Surrogate-model predictions

[ML-r2SCAN] rhombohedral Ru4 Sn1 (R-3m, no. 166): formation energy from the elements = 0.13 eV atom⁻¹
[ML-r2SCAN] orthorhombic Au3 Ba4 Pd1 (Pmm2, no. 25): estimated bandgap = 0.00 eV